# ML estimates for real and hypothetical materials (not calculations)

formula & space group & system & functional & result \\
\hline
lanthanum borate (LaBO3) & P21/c & - & ML-r2SCAN+SOC & valence-band spin-splitting coefficient α 0.000 eV Å \\
Eu2ZnO2Br2 & C2/m & - & ML-r2SCAN+SOC & valence-band spin splitting Δv 0.0 meV \\
NaNdTh2N4 & Cmcm & - & ML-r2SCAN shifted to the HSE06 gap+SOC & direct-transition absorption onset at α = 10 × 10⁴ cm⁻¹ 3.1 eV \\
ordered Cs1.5Li0.5Se & Ibam & - & ML-r2SCAN+SOC & conduction band spin splitting parameter αc 0.000 eV Å \\
Ca3Zn6Cd3S4O24 & Ia-3d & at 300 K & ML-r2SCAN & median vg (heat carriers) 2.7 km s⁻¹ \\
Sm3MnAlS7 & P63 & - & ML-r2SCAN and HSE06 & largest piezoelectric energy harvesting (PEH) figure of merit 3.7 GPa \\
GdCr2Sb2 & I4/mmm & - & ML-r2SCAN & d ln μ/d ln V of the magnetic moment μ 0.3 \\
Ca4Ni & I4/m & - & ML-r2SCAN & unscreened Drude plasma frequency ħω_p 2.9 eV \\